Machine-learning estimates, not calculations

{"compound": "magnesium monoxide (MgO)", "system": "Y substituting for Mg neighboring Sn substituting for Mg", "method": "ML-hybrid DFT (HSE06)", "remark": "shallow levels aren't counted", "acceptor level (0/-1) above Ev [eV]": 6.21}
{"compound": "zinc-blende ZnSe", "space_group": "F-43m", "system": "Ge on Zn's site next to La on Zn's site", "method": "ML-predicted hybrid DFT (HSE06)", "remark": "shallow levels aren't counted", "transition level (+3/+1) above Ev [eV]": 1.05}
{"compound": "ordered Hf0.5Zr0.5O2", "space_group": "Pc", "system": "Hf self-interstitial neighboring Sr substituting for Hf, ordered arrangement of the alloy atoms", "method": "ML-hybrid DFT (HSE06)", "remark": "shallow levels aren't counted", "triple acceptor level (-2/-3) above Ev [eV]": 5.27}
{"compound": "alpha-SnO", "space_group": "P4/nmm", "system": "Re on Sn's site next to W on Sn's site", "method": "ML-hybrid DFT (HSE06)", "association energy (energy released on pairing) for neutral pair from neutral constituents [eV]": 0.41}
{"compound": "baddeleyite (zirconium(IV) oxide)", "system": "interstitial Cu neighboring the O vacancy", "method": "surrogate hybrid DFT (HSE06)", "association energy (energy released on pairing) for neutral pair from neutral constituents [eV]": 1.61}
{"compound": "4H-carborundum", "system": "interstitial N neighboring B substituting for C", "method": "estimated hybrid DFT (HSE06)", "association energy (energy released on pairing) for B_C× + N_i•• → (B_C–N_i)•• [eV]": 3.44}
{"compound": "bixbyite diindium trioxide", "space_group": "Ia-3", "system": "S substituting for O neighboring Mg substituting for In", "method": "ML-estimated hybrid DFT (HSE06)", "remark": "shallow levels aren't counted", "transition level (+1/-1) above Ev [eV]": 2.14}
{"compound": "zinc-blende SiGe", "space_group": "F-43m", "system": "P on Ge's site next to interstitial Fe, an ordered alloy", "method": "ML-predicted hybrid DFT (HSE06)", "remark": "shallow levels aren't counted", "donor level (+1/0) below Ec [eV]": 0}
{"compound": "alpha-quartz silicon(IV) oxide", "space_group": "P3_221", "system": "Li substituting for Si neighboring C substituting for Si", "method": "ML-predicted hybrid DFT (HSE06)", "remark": "shallow levels aren't counted", "double donor level (+2/+1) above Ev [eV]": 0.53}
{"compound": "anatase TiO2", "space_group": "I41/amd", "system": "Ge on Ti's site next to Sc on Ti's site", "method": "ML-estimated hybrid DFT (HSE06)", "association energy (energy released on pairing) for Ge_Ti× + Sc_Ti× → (Ge_Ti–Sc_Ti)× [eV]": 0.08}
{"compound": "gallium mononitride (GaN)", "system": "interstitial Mn neighboring interstitial C", "method": "ML-predicted hybrid DFT (HSE06)", "association energy (energy released on pairing) for C_i× + Mn_i• → (C_i–Mn_i)• [eV]": 1.85}
{"compound": "HfSiO4", "space_group": "I41/amd", "system": "Mg on Hf's site next to Sc on Hf's site", "method": "ML-hybrid DFT (HSE06)", "association energy (energy released on pairing) for Fermi level at the conduction band minimum [eV]": -0.65}
{"compound": "zinc monoxide (ZnO)", "system": "Zn self-interstitial neighboring Lu substituting for Zn", "method": "ML-predicted hybrid DFT (HSE06)", "association energy (energy released on pairing) for neutral pair from neutral constituents [eV]": -0.27}
{"compound": "cubic diamond (carbon)", "system": "interstitial Cu neighboring a substitutional Be impurity", "method": "ML-hybrid DFT (HSE06)", "remark": "shallow levels aren't counted", "acceptor level (0/-1) above Ev [eV]": 1.53}
{"compound": "alpha-aluminum(III) oxide", "system": "Se substituting for O neighboring B substituting for Al", "method": "ML-estimated hybrid DFT (HSE06)", "association energy (energy released on pairing) for Fermi level in the middle of the gap [eV]": 1.26}
{"compound": "InGaZnO4", "space_group": "P2/m", "system": "Sn on Zn's site next to interstitial Fe, an ordered alloy", "method": "ML-estimated hybrid DFT (HSE06)", "association energy (energy released on pairing) for Sn_Zn•• + Fe_i× → (Sn_Zn–Fe_i)•• [eV]": 0.12}
{"compound": "elemental silicon (Si)", "system": "interstitial Cr neighboring a substitutional H impurity", "method": "surrogate hybrid DFT (HSE06)", "association energy (energy released on pairing) for H_Si′ + Cr_i× → (H_Si–Cr_i)′ [eV]": 1.64}
{"compound": "zinc telluride (ZnTe)", "system": "La diffusing interstitially, +1 charge state", "method": "ML-estimated DFT (r2SCAN)", "migration barrier [eV]": 1.28}
{"compound": "monoclinic hafnium(IV) oxide", "system": "O vacancy neighboring Li substituting for Hf", "method": "ML-hybrid DFT (HSE06)", "remark": "shallow levels aren't counted", "double donor level (+2/+1) above Ev [eV]": 0.62}
{"compound": "zinc-blende GaP", "space_group": "F-43m", "system": "Te on P's site next to interstitial Be", "method": "ML-hybrid DFT (HSE06)", "association energy (energy released on pairing) for Fermi level at the valence band maximum [eV]": -0.92}
{"compound": "Ga2O3", "space_group": "C2/m", "system": "Pd migration by the interstitial mechanism, β-phase, charge 0", "method": "estimated DFT (r2SCAN)", "migration barrier [eV]": 0.31}
{"compound": "hexagonal lanthanum sesquioxide", "space_group": "P-3m1", "system": "vacancy-mediated As diffusion on the O sublattice, -1 charge state", "method": "ML-hybrid DFT (HSE06)", "migration barrier [eV]": 2.99}
{"compound": "β-trisilicon tetranitride", "space_group": "P6_3/m", "system": "N vacancy neighboring Sr substituting for Si", "method": "ML-estimated hybrid DFT (HSE06)", "remark": "shallow levels aren't counted", "triple acceptor level (-2/-3) above Ev [eV]": 4.67}
{"compound": "bromellite (beryllium monoxide)", "system": "Be vacancy neighboring As substituting for Be", "method": "ML-hybrid DFT (HSE06)", "remark": "shallow levels aren't counted", "transition level (-1/-3) below Ec [eV]": 2.47}